HfHSeBr [R3m] by ML-r2SCAN+rVV10 => effective hole mass 0.80 mₑ
GaAlB2As4 [I-4] by ML-r2SCAN+rVV10 => effective hole mass 0.35 mₑ
Cs4Rb4BaZn3Sn4 [Ama2] by ML-r2SCAN meta-GGA => effective hole mass 2.04 mₑ
Rb₆V₄Te₁₆O₄₅ [C2/c] by ML-r2SCAN meta-GGA => effective hole mass 12.8 mₑ